{"compound": "HfPdAgZn", "space_group": "F-43m", "method": "ML-r2SCAN", "ΔEf [eV per atom]": -0.3}
{"compound": "Li2Ca5TeAsRu2", "space_group": "Amm2, no. 38", "method": "ML-r2SCAN", "ΔEf [eV per atom]": -0.6}
{"compound": "strontium scandium oxide (SrSc2O2)", "space_group": "P4/mmm, no. 123", "method": "ML-r2SCAN", "ΔEf [eV per atom]": -2.4}
{"compound": "barium titanium phosphide (Ba4TiP4)", "space_group": "Cmc21, no. 36", "method": "ML-r2SCAN+rVV10", "ΔEf [eV per atom]": -1.3}
{"compound": "Sb2SSe2", "space_group": "R3m", "method": "ML-r2SCAN+rVV10", "ΔEf [eV per atom]": -0.3}
{"compound": "Sc-Co-Ru compound Sc5CoRu4", "space_group": "P4/mmm, no. 123", "method": "ML-r2SCAN", "ΔEf [eV per atom]": -0.5}
{"compound": "La2Co3AuAs4", "space_group": "P-4m2", "method": "ML-r2SCAN", "ΔEf [eV per atom]": -0.7}
{"compound": "yttrium thallium platinum oxide (YTl7Pt8O28)", "space_group": "I4/m, no. 87", "method": "ML-r2SCAN", "ΔEf [eV per atom]": -1.0}